ML-r²SCAN+rVV10 gives orthorhombic GeAsSe (001) on cubic PbS (100) an interface dipole (ID) of 0.1 eV. ML-r2SCAN meta-GGA gives monoclinic HfSeO5 (C2/c) a volume per atom of 14 Å³ per atom. ML-r²SCAN+rVV10 gives orthorhombic Sr2ZnAl (Amm2) a ρλ along the worst axis of 50 ×10⁻¹⁶ Ω m². ML-r2SCAN meta-GGA predicts that tetragonal LuScCoSi2 (P4/nmm) has a Young's modulus of 194 GPa. ML-r²SCAN+U predicts that Y7ScW8O32 (P1) has a density ρ of 7.5 g/cm³. ML-r2SCAN meta-GGA predicts that NaFe2F7 (Pnma) has a maximum magnetic moment on an individual atom of 4 Bohr magnetons. ML-r²SCAN+rVV10 gives La4GeS2Se (P2/m) a T_vis of a 10 nm film of 57 %. ML-r²SCAN+rVV10 with HSE06 band edges predicts that Im-3m W(110) on F-43m CdSe(100) (remark: this method failed a lab check) has a p-type Schottky barrier height of 1.1 eV.